ML-r²SCAN+rVV10 with HSE06 band edges gives a Ru(0001) contact on Zr2N2S(0001) (remark: this method failed a lab check) an n-type Schottky barrier height of 0.00 eV.

ML-r²SCAN+rVV10 with HSE06 band edges gives the 1L-BiOCl/Au(100) interface (remark: this method failed a lab check) an n-type Schottky barrier height of 0.00 eV.

ML-r2SCAN meta-GGA gives NiTeO4 (P21/c) a valence-band hole effective mass of 4.5 mₑ.

an ML model of a dielectric-dependent hybrid + spin-orbit coupling gives the LaScO3/SrZrxHf1−xO3 (x = 0.5) heterojunction (substrate: PrScO3(001)) (remark: this method failed a lab check) a barrier height for electrons going from LaScO3 to SrZr0.5Hf0.5O3 of -0.62 eV.

an ML model of the study of adsorption in HSE06 (starting from r²SCAN's structures) gives a (111)-oriented surface of MgLa5 (#12) a hybrid-DFT (HSE06) adsorption energy for *C of 1.63 eV.

ML-r²SCAN with HSE06 band edges gives V3Pt on a N-terminated diamond(100) substrate (remark: this method failed a lab check) an n-type Schottky barrier height of 3.28 eV.

ML-r²SCAN+rVV10 predicts that the (001) surface of Hg2ZnSe2S (Cmc21) has a surface energy per unit area of 0.32 J/m2.

ML-HSE06 hybrid DFT predicts that a-Ge16Sb20S64 (remark: a learned potential made the glass) has a predicted band gap excluding tail states of 2.80 eV.